compound  space group  case  functional  surface energy [J/m²]
(101)-oriented CuInSeS surface  I2$_{1}$2$_{1}$2$_{1}$  -  ML-DFT-r2SCAN  0.47
(150)-oriented ZrW$_{4}$B$_{6}$ surface  Cmmm  -  ML-DFT-r2SCAN  2.61
(011)-oriented RaAl$_{2}$NiO$_{5}$ surface  Immm  -  ML-r2SCAN+U  1.13
(110)-oriented CaSb$_{2}$O$_{4}$ surface  P4$_{2}$/mbc  -  ML-DFT-r2SCAN  0.34
(113)-oriented NiMgGe$_{2}$ surface  P4/nmm  -  ML-DFT-r2SCAN  0.87
(110)-oriented ISrAlMoO$_{6}$ surface  F$\bar{4}$3m  -  ML-r2SCAN+U  0.64
(010)-oriented disodium zinc pyrophosphate surface  P2$_{1}$/c  -  ML-DFT-r2SCAN  0.51
(102)-oriented Hf$_{3}$NbB$_{4}$ surface  Amm2  -  ML-DFT-r2SCAN  2.94
Sr2RuIO6  P-1  (001) surface  ML-r2SCAN+rVV10  0.65
(001)-oriented KLiWO$_{4}$·H$_{2}$O surface  Pbca  -  ML-DFT-r2SCAN  0.27
Cs4Na2MgGa4S10  C2/c  (20-1) surface  ML-DFT-r2SCAN  0.24
(10$\bar{1}$1)-oriented Fe$_{3}$Pd$_{8}$Te surface  P6$_{3}$/mmc  -  ML-DFT-r2SCAN  1.34